Estimates for ideal, clean interfaces

* rhombohedral BaSiF₆(101̄0) covered by D0a TaNi₃(010): surrogate r²SCAN+rVV10 (remark: this method failed a lab check: work of separation) work of separation 0.51 J/m²
* cubic GaAs(110) covered by tetragonal Ga₂AsP(001) [zincblende (100)]: surrogate r²SCAN+rVV10 work of separation 0.93 J/m²
* Sb(0001)/Si₂N₂O(110): surrogate r²SCAN+rVV10 (remark: this method failed its lab check) work of separation 0.65 J/m²
* orthorhombic BaSiO₃(001) covered by tetragonal SnO₂(101): surrogate r²SCAN+rVV10 work of separation 1.34 J/m²
* L12 NbRh₃(100) covered by cubic PtAl(100): surrogate r²SCAN+rVV10 work of separation 3.82 J/m²
* cubic FeRh(110) covered by hexagonal LaGa₂(101̄1): surrogate r²SCAN+rVV10 work of separation 2.67 J/m²
* rhombohedral NaNO₃(101̄4) covered by cementite-type Cr₃C(011): surrogate r²SCAN+rVV10 (remark: this method failed a lab check: work of separation) work of separation 1.94 J/m²
* β-KBiS₂(112̄0) covered by hexagonal Cd(0001): surrogate r²SCAN+rVV10 (remark: this method failed a lab check: work of separation) work of separation 0.5 J/m²
* orthorhombic Bi₂SiO₅(110) covered by C15 NdPt₂(100): surrogate r²SCAN+rVV10 (remark: this method failed a lab check: work of separation) work of separation 2.64 J/m²
* scheelite-type SrZnF₄(001) covered by cubic GaAs(110): surrogate r²SCAN+rVV10 work of separation 0.79 J/m²
* I4/mmm Gd2BiO2(001) on Pnma PtGe(011): surrogate r²SCAN+rVV10 work of separation 2.25 J/m²
* rhombohedral BaSnF₆(112̄0) covered by cubic ThN(111): surrogate r²SCAN+rVV10 (remark: this method failed a lab check: work of separation) work of separation 3.77 J/m²
* cubic RuAl(100) covered by tetragonal NbPd₃(001): surrogate r²SCAN+rVV10 work of separation 6.09 J/m²
* tetragonal MoO₂(001) covered by bcc Ta(100): surrogate r²SCAN+rVV10 work of separation 3.77 J/m²
* I4/m Nb5Se4(100) on F-43m CdS(110): surrogate r²SCAN+rVV10 (remark: this method failed a lab check: work of separation) work of separation 0.31 J/m²
* hexagonal Cr₂AlC(0001) covered by C15 HfMo₂(111): surrogate r²SCAN+rVV10 work of separation 5.52 J/m²